Estimated by a model fitted to DFT

1. iron platinum (100) on Ba2ZnSb2(010): ML-estimated r2SCAN+rVV10 (remark: this method failed a lab check: work of separation) work of separation 1.6 J m-2